# Learned estimates of DFT results for real and hypothetical materials (not first-principles results)

At the ML-r2SCAN level, Tl2CuF4 (thallium copper fluoride) (I4/mmm, No. 139) shows an electron effective mass m* of 3.9 m_0. According to ML-r2SCAN, CsRbSb2As2P2O16 (P21/c, No. 14) has an electron effective mass m* of 0.62 m_0. At the ML-r2SCAN level, GeLi2S4 (P42/mnm, No. 136) shows an electron effective mass m* of 0.90 m_0. At the ML-r2SCAN+rVV10 level, RbScSe2 (rubidium scandium selenide) (R-3m, No. 166) shows an electron effective mass m* of 0.68 m_0. At the ML-r2SCAN+rVV10 level, Pt3V2S8 (platinum vanadium sulfide) (Pbam, No. 55) shows an electron effective mass m* of 0.89 m_0. According to ML-r2SCAN+rVV10, C14H18HgMo4N10O13 (P-1, No. 2) has an electron effective mass m* of 9.6 m_0. At the ML-r2SCAN+U level, Y2CoCrO6 (P21/c) shows an electron effective mass m* of 1.99 m_0. According to ML-r2SCAN+rVV10, Na26H34Ag2N10O6 (P-1, No. 2) has an electron effective mass m* of 0.62 m_0. At the ML-r2SCAN+rVV10 level, Fr6HF5 (C2/m) shows an electron effective mass m* of 0.52 m_0. At the ML-HSE06 with spin-orbit coupling where it matters, over all directions level, Dy2HfO5 (dysprosium hafnium oxide) (I213, No. 199) shows an electron effective mass m* of 0.58 m_0. According to ML-r2SCAN+U, FrLiMoO4 (francium lithium molybdenum oxide) (F-43m, No. 216) has an electron effective mass m* of 3.5 m_0. According to ML-r2SCAN, Mg5Al6O14 (magnesium aluminum oxide) (C2/m, No. 12) has an electron effective mass m* of 0.41 m_0. According to ML-r2SCAN+rVV10, Ca3PtSb2 (calcium platinum antimonide) (Pnma, No. 62) has an electron effective mass m* of 0.63 m_0. According to ML-r2SCAN, Bi3Sb5O12 (I-43m) has an electron effective mass m* of 1.99 m_0. At the ML-r2SCAN level, DyMoO4F (P21/c, No. 14) shows an electron effective mass m* of 3.8 m_0. According to ML-r2SCAN+rVV10, Rb2Si2Sn2AsPPb2 (P3m1) has an electron effective mass m* of 0.234 m_0. According to ML-r2SCAN+U, Pu2TiF8 (plutonium titanium fluoride) (P-1, No. 2) has an electron effective mass m* of 20.5 m_0. According to ML-r2SCAN, Ca2AcAl5SbAsO16 (P-1) has an electron effective mass m* of 0.55 m_0. According to ML-r2SCAN+rVV10, Sr8P5H (I-4, No. 82) has an electron effective mass m* of 1.75 m_0. According to ML-r2SCAN, over all directions, SnTeIr2PbSe (Pmmm, No. 47) has an electron effective mass m* of 0.47 m_0. At the ML-r2SCAN+U level, PbCrO4 (lead chromium oxide) (Pm, No. 6) shows an electron effective mass m* of 3.1 m_0. According to ML-HSE06 with spin-orbit coupling where it matters, over all directions, RbCa2SbO (P4/mmm, No. 123) has an electron effective mass m* of 0.215 m_0. At the ML-r2SCAN level, Tm2TaTl3H6Cl12 (C2/c, No. 15) shows an electron effective mass m* of 10.3 m_0. According to ML-r2SCAN+rVV10, Cs4AgSbBr2 (I4/mmm, No. 139) has an electron effective mass m* of 0.45 m_0.